About these data: all values are estimated by a machine-learned model of the named method and are neither calculated nor measured. Some random noise has been added.

The table lists the surrogate r2SCAN dopant segregation energy (positive if the dopant prefers the semiconductor interior to every interface site) for V3Sn on Si(111) with the Au_i defect at the interface (remark: an idealized interface) as about -2.5 eV.
Q: What is the surrogate r2SCAN+rVV10 relaxed work of adhesion for Ag(111) on ζ-Fe2N-type W2C(111) with 7.1 atoms of F per square nanometre between them (remark: this method has passed no lab check, and failed one on pairs that react)? A: 0.78 J/m2.
Density functional theory with surrogate HSE06 puts the defect-pair binding energy for In on the Al sublattice paired with a single O vacancy at nearest-neighbour distance in rhombohedral LaAlO3 (remark: all defects neutral) at about 1.35 eV.
The relaxed work of separation (impurity left on the energetically preferred surface) obtained with surrogate r2SCAN+rVV10 for CoAl(110) deposited over H at 1/4 monolayer coverage on C54-type TiSi2(001) (remark: this method has passed no lab check, and failed one on pairs that react) is 3.2 J/m2.
For the relaxed adhesion energy (work per area to split the interface, minimized over which surface keeps the impurity) of rock salt-type ZrC(001) coated with W(110), with 12.4 S atoms per square nanometre at the boundary (remark: this method has passed no lab check, and failed one on pairs that react), surrogate r2SCAN+rVV10 yields 1.5 J/m2.
This section concerns the nearest-neighbour pair of an interstitial C atom and Br occupying one Si site in SiGe (F-43m), whose neutral-pair binding energy in surrogate HSE06 is 1.6 eV.
Q: What is the surrogate HSE06 neutral binding energy (referenced to the two isolated neutral defects, positive if pairing is favoured) for substitutional C on the Zn site directly beside Mo at an interstitial site in ZnTe? A: about 3.85 eV.
Next is monolayer MoTe2 containing Fe substituting for Te and the V_Te defect as nearest neighbours (remark: all defects neutral), where surrogate HSE06 puts the defect-pair binding energy at about 0.0 eV.
Result for Yb3Ge5 on Si(111) with the N_Si substitutional defect at the interface (remark: an idealized interface), surrogate r2SCAN level, segregation energy per atom (most stable interface position minus a position inside the semiconductor): -0.99 eV.
The surrogate r2SCAN data give the interfacial dopant segregation energy for a substitutional P atom at an interface site in the NbGe2/Ge(110) stack (remark: an idealized interface) as -1.58 eV.
Here the incremental binding energy (separate cluster and interstitial minus the combined complex, all neutral) for one Fe atom in an interstitial position held at the dopant-decorated vacancy AsV in Ge (Fd-3m) is given by surrogate HSE06 as 3.72 eV.
According to surrogate HSE06, the trap binding energy (last interstitial only, all species neutral, positive if trapped) for the defect in Si made by adding an interstitial Ta atom to a complex of one vacancy and two Bi on adjoining lattice sites equals 2.3 eV.
If you need the pair dissociation energy (energy needed to split the neutral pair into isolated neutral defects) for the nearest-neighbour pair of one Sc atom in an interstitial position and a single Au atom replacing W in WS2 (P63/mmc), surrogate HSE06 gives about 3.7 eV.
We consider the Au-on-Mg substitution next to S on the O sublattice in MgO, for which the surrogate HSE06 binding energy (cost of moving the two defects far apart, all species neutral) is about 1.60 eV.
